Learned estimates of DFT results for real and hypothetical materials.

With ML-r2SCAN, we obtain for Ca₅AgPtAu₄ (C2/m, no. 12) a predicted band gap of 0.00 eV.